Q: What does ML-HSE06 give for Tl₂CuPd₂O₈ in Cm?
A: The predicted energy band gap is 1.64 eV.